| Formula | Functional | Remark | Separation work [J/m^2] |
|---|---|---|---|
| R-3m KLaO2(0001) on P42/mnm MgF2(101) | ML-r2SCAN+rVV10 | this method failed a lab check | 0.18 |
| P63mc ZnO(0001)A on P-3m1 SnSe2(0001) | ML-r2SCAN+rVV10 | this method failed a lab check | 0.89 |
| cubic TiN (100)/hexagonal Nb2GaC (0001) interface, coincidence cell 2 | ML-r2SCAN+rVV10 | this method failed a lab check | 2.93 |
| PbFCl-type LaSF (001)/half-Heusler DyNiSb (100) interface | ML-r2SCAN+rVV10 | this method failed a lab check | 1.30 |
| rhombohedral NiS (02-21)/orthorhombic Ag2SeO4 (011) interface | ML-r2SCAN+rVV10 | this method failed a lab check | 0.87 |
| tetragonal ZrH2 (101)/B2 ErMg (110) interface | ML-r2SCAN+rVV10 | this method failed a lab check | 2.12 |
| rhombohedral GeTe (11-20)/orthorhombic AuSn4 (001) interface | ML-r2SCAN+rVV10 | this method failed a lab check | 0.72 |
| tetragonal Mn2Au (103)/hexagonal MoC (10-11) interface | ML-r2SCAN+rVV10 | this method failed a lab check | 3.40 |
| orthorhombic Ca2SiO4 (110)/paraelectric BaAl2O4 (0001) interface | ML-r2SCAN+rVV10 | this method failed a lab check | 2.04 |
| hexagonal CdSe (11-20)/enargite-type Cu3PSe4 (110) interface | ML-r2SCAN+rVV10 | this method failed a lab check | 0.35 |
| orthorhombic FeAl6 (100)/orthorhombic Bi2S3 (100) interface | ML-r2SCAN+rVV10 | this method failed a lab check | 1.21 |
| P42/nmc ZrO2(001) on Pnma ThS2(100) | ML-r2SCAN+rVV10 | this method failed a lab check | 1.06 |